Predictions of a model fitted to DFT (not calculations)

When ordered Mg₀.₂₅Zn₀.₇₅Se (I4̄2m, tetragonal) is calculated with ML-r²SCAN, the ⟨ħω_LO⟩ is 33 meV.

We ran ML-r²SCAN on Sn₂(SeO₃)F₂ (C2/m, monoclinic) and found that its ⟨ħω_LO⟩ is 37 meV.

We ran ML-r2SCAN+rVV10 and r2SCAN on RbBaPS₄ (Cccm, orthorhombic) and found that its ⟨ħω_LO⟩ is 21 meV.

When PrMo2S7F (P2/c) is calculated with ML-r²SCAN, the ⟨ħω_LO⟩ is 29 meV.

We ran ML-r²SCAN on Sr₃Si₂GeO₉ (P1̄, triclinic) and found that its ⟨ħω_LO⟩ is 52 meV.

When Ba2YbTaO6 (P21/m) is calculated with ML-r²SCAN, the ⟨ħω_LO⟩ is 58 meV.

When SrYCuSe₂S (Cmcm, orthorhombic) is calculated with ML-r²SCAN, the ⟨ħω_LO⟩ is 28 meV.

When icosahedral boron arsenide (B₆As) is calculated with ML-r²SCAN, the ⟨ħω_LO⟩ is 70 meV.

We ran ML-r²SCAN on Sr₉O₂F₁₄ (P3̄, trigonal) and found that its ⟨ħω_LO⟩ is 47 meV.

We ran ML-r²SCAN on SnTe₂ (tin ditelluride) (Fd3̄m, cubic) and found that its ⟨ħω_LO⟩ is 18 meV.

When K7P3 (P-1) is calculated with ML-r2SCAN+rVV10 and r2SCAN, the ⟨ħω_LO⟩ is 21 meV.

We ran ML-r²SCAN on NiFe2(SeO3)4 (P-1) and found that its ⟨ħω_LO⟩ is 62 meV.

We ran ML-r²SCAN on ordered ReSe₀.₅S₁.₅ (P1̄, triclinic) and found that its ⟨ħω_LO⟩ is 36 meV.

We ran ML-r²SCAN on ZnHf(BO₃)₂ (R3̄, rhombohedral) and found that its ⟨ħω_LO⟩ is 67 meV.

We ran ML-r2SCAN+rVV10 and r2SCAN on ordered In₀.₂Al₀.₈Sb (Imm2, orthorhombic) and found that its ⟨ħω_LO⟩ is 33 meV.

When Ba₄Li₂P₅ (P321, trigonal) is calculated with ML-r²SCAN, the ⟨ħω_LO⟩ is 27 meV.

We ran ML-r2SCAN+rVV10 and r2SCAN on Ge₃Te₆AsP (Cm, monoclinic) and found that its ⟨ħω_LO⟩ is 16 meV.

We ran ML-r²SCAN on La3Ge6N11 (P4bm) and found that its ⟨ħω_LO⟩ is 54 meV.

We ran ML-r²SCAN on CaCuScSe₃ (P2₁/m, monoclinic) and found that its ⟨ħω_LO⟩ is 29 meV.

When CdAlSbSe (P-62m) is calculated with ML-r²SCAN, the ⟨ħω_LO⟩ is 27 meV.

When ReCl3 (R-3m) is calculated with ML-r2SCAN+rVV10 and r2SCAN, the ⟨ħω_LO⟩ is 28 meV.

When LiAlS2 (I-42d) is calculated with ML-r2SCAN+rVV10 and r2SCAN, the ⟨ħω_LO⟩ is 61 meV.

When CaCd₃Se₄ (P4̄3m, cubic) is calculated with ML-r²SCAN, the ⟨ħω_LO⟩ is 25 meV.

We ran ML-r2SCAN+rVV10 and r2SCAN on ordered Mg₀.₂₅Zn₀.₇₅Te (Amm2, orthorhombic) and found that its ⟨ħω_LO⟩ is 27 meV.